formula & space group & case & theory & formation enthalpy [eV] \\
\hline
Cs12Na3Li3Tl6FeF39 & R-3m, #166 & neutral missing sodium atom, μ_Na at the Na-rich limit & ML-r2SCAN+U & 6.50 \\
HBiF4 & I41/a, #88 & neutral missing bismuth atom, μ_Bi at the Bi-rich limit & ML-r2SCAN & 9.59 \\
Y2HfB5Ru6Rh3 & Pm-3m, #221 & neutral missing rhodium atom, μ_Rh at the Rh-rich limit & ML-r2SCAN & 2.28 \\
BaP & P63/mmc, #194 & neutral missing barium atom, μ_Ba at the Ba-rich limit & ML-r2SCAN & 3.85 \\
Ba3AgBiO6 & R-3c, #167 & neutral missing oxygen atom, μ_O at the O-rich limit & ML-r2SCAN & 2.31 \\
Li2BeGeTe4 & I-4, #82 & neutral missing lithium atom, μ_Li at the Li-rich limit & ML-r2SCAN & 2.32 \\
LiSr3AgTe6 & C2/c, #15 & neutral missing tellurium atom, μ_Te at the Te-rich limit & ML-r2SCAN & 0.46 \\
NaLi2Sr2GaAs2Te2 & P21/c, #14 & neutral missing tellurium atom, μ_Te at the Te-rich limit & ML-r2SCAN+rVV10 & 4.46 \\
NaAlSe2 & I-42d, #122 & neutral missing selenium atom, μ_Se at the Se-rich limit & ML-r2SCAN+rVV10 & 3.60 \\
NiGa2O4 & Fd-3m & neutral O vacancy, O-rich & ML-r2SCAN+U & 5.23 \\
MgRh2Si & P63/mmc & neutral Si vacancy, Si-rich & ML-r2SCAN & 2.96 \\
MgScTi2CN3 & R3m, #160 & neutral missing nitrogen atom, μ_N at the N-rich limit & ML-r2SCAN & 2.55 \\
SrRuVO6 & P3, #143 & neutral missing oxygen atom, μ_O at the O-rich limit & ML-r2SCAN & 2.66 \\
CaSnS2 & P4/mmm, #123 & neutral missing sulfur atom, μ_S at the S-rich limit & ML-r2SCAN & 3.03 \\
Mg3InBi & P-1 & neutral Mg vacancy, Mg-rich & ML-r2SCAN & 0.30 \\
BeBi4Te6Se & P21/c, #14 & neutral missing tellurium atom, μ_Te at the Te-rich limit & ML-r2SCAN+rVV10 & 1.58 \\